Estimates, from a fitted model

# ML-estimated thermal conductivity λ [W/mK]; ML-estimated volume per atom [Å³/atom]; ML-estimated characteristic Debye temperature [K]
GaAlBi2 | 8 31.6 196
Nb4P2Pd2Se17 | 3.0 23.7 186
RuBr2O | 3.1 21.2 189
Sm2Cl3N | 1.4 23.0 240
LiAlP1.9Ta0.1Se7 | 1.3 25.9 185
HoFe3.6Rh0.4Ni8 | 24 12.58 384
Ba2CoIrS6 | 1.1 21.9 240
Sc0.1Ti0.9O2 | 3.9 10.96 674
CoI3 | 1.1 33.9 122
Sc3InCo2S8 | 2.1 20.0 331
K5Mo8PH6O32 | 1.4 14.12 290
Cu1.666Ag0.294S | 0.57 16.16 241
FeCoP4 | 18 13.04 702
Zn2P | 4.1 18.10 326
CrSeTe3 | 1.3 26.3 186
Fe2Si0.6Ge0.4O4 (Pnma, orthorhombic) | 2.6 11.04 493